# Surrogate-model predictions

According to ML-r2SCAN+rVV10, Ca₆Sb₂AsP in P2₁/c (evaluated at temperature T = 300 K) has an isotope-pure lattice thermal conductivity (LTC) of 1.05 W/m·K.

According to ML-r2SCAN, Ca₃Ge₂B₆O₁₆ in P1̄ (evaluated at temperature T = 300 K) has an isotope-pure lattice thermal conductivity (LTC) of 4.9 W/m·K.

At the ML-r2SCAN level, Si5Ni3N8 in I-42d (temperature: 300) shows a Tr(κ_L)/3 of the isotopically pure material at 300 K (BTE, r2SCAN functional) of 23.3 W/m·K.

At the ML-r2SCAN+rVV10 level, ScZn₃SiAgSe₉ in P1 (temperature: 300) shows a Tr(κ_L)/3 of the isotopically pure material at 300 K (BTE, r2SCAN functional) of 0.74 W/m·K.

According to ML-r2SCAN, ZnAl3GeN5 in P21 (at 300 K) has an isotope-pure lattice thermal conductivity (LTC) of 74 W/m·K.

According to ML-r2SCAN+U, Ni₂P₂O₇ (nickel(II) pyrophosphate) in P2₁/c (evaluated at temperature T = 300 K) has an isotope-pure lattice thermal conductivity (LTC) of 3.5 W/m·K.

At the ML-r2SCAN level, silver cadmium aluminum selenide (AgCd₂AlSe₄) in Pmn2₁ (temperature: 300) shows a Tr(κ_L)/3 of the isotopically pure material at 300 K (BTE, r2SCAN functional) of 1.31 W/m·K.

At the ML-r2SCAN level, Ac2Sn2O7 in P21/m (at 300 K) shows an isotope-pure lattice thermal conductivity (LTC) of 3.4 W/m·K.

According to ML-r2SCAN, niobium vanadium tin oxide (Nb₂V₄Sn₃O₂₁) in P1̄ (evaluated at temperature T = 300 K) has an isotope-pure lattice thermal conductivity (LTC) of 2.58 W/m·K.

At the ML-r2SCAN+rVV10 level, SSe in P1 shows a Tr(κ_L)/3 of the isotopically pure material at 300 K (BTE, r2SCAN functional) of 1.52 W/m·K.

At the ML-r2SCAN level, manganese tin sulfide (MnSn₃S₆) in P2₁/m (evaluated at temperature T = 300 K) shows an isotope-pure lattice thermal conductivity (LTC) of 1.59 W/m·K.

According to ML-r2SCAN, CuCaSe₂O₆ in C2/m (evaluated at temperature T = 300 K) has an isotope-pure lattice thermal conductivity (LTC) of 4.6 W/m·K.

At the ML-r2SCAN+rVV10 level, cesium mercury tin sulfide (Cs₂HgSn₃S₈) in P2₁2₁2₁ (evaluated at temperature T = 300 K) shows an isotope-pure lattice thermal conductivity (LTC) of 0.40 W/m·K.

According to ML-r2SCAN+U, iron aluminum oxide (FeAlO₂) in C2/m (evaluated at temperature T = 300 K) has an isotope-pure lattice thermal conductivity (LTC) of 23.6 W/m·K.

At the ML-r2SCAN level, Ir₄LaGe₃As₉ in R3 (temperature: 300) shows a Tr(κ_L)/3 of the isotopically pure material at 300 K (BTE, r2SCAN functional) of 7.9 W/m·K.

At the ML-r2SCAN level, NaNiPaSe3 in Cmcm shows a Tr(κ_L)/3 of the isotopically pure material at 300 K (BTE, r2SCAN functional) of 1.36 W/m·K.